Estimated by a model fitted to DFT

Formula  System  Method  Remark  Energy of the 0/-1 transition above the valence band top [eV]
monoclinic HfO2  Ta replacing a Hf atom next to Te on the O site  ML-HSE06  shallow levels aren't counted  4.82